Machine-learning estimates for possibly hypothetical materials.

We ran ML-r²SCAN+rVV10 on Ni2Bi10Ir3 (Pbca) and found that its imaginary permittivity ε″ at 633 nm is 29.1.

When AgPd9Sb2 (P4/mmm) is calculated with ML-r2SCAN, the imaginary permittivity ε″ at 633 nm is 28.0.

We ran ML-r2SCAN on tetragonal Ga4SrTb (No. 119) and found that its imaginary permittivity ε″ at 633 nm is 14.9.

When Sr2La2Y9In3 (Pmm2) is calculated with ML-r2SCAN, the imaginary permittivity ε″ at 633 nm is 16.5.

When monoclinic Mn3Pt6Ru3Sm2 (No. 8) is calculated with ML-r2SCAN, the imaginary permittivity ε″ at 633 nm is 27.4.

When orthorhombic Bi2InLa2 (No. 71) is calculated with ML-r2SCAN, the imaginary permittivity ε″ at 633 nm is 16.7.

We ran ML-r2SCAN on hexagonal Ca2Ge3Ir6 (No. 189) and found that its imaginary permittivity ε″ at 633 nm is 21.1.

We ran ML-r²SCAN+rVV10 on hexagonal AuTe2Y6 (No. 189) and found that its imaginary permittivity ε″ at 633 nm is 16.3.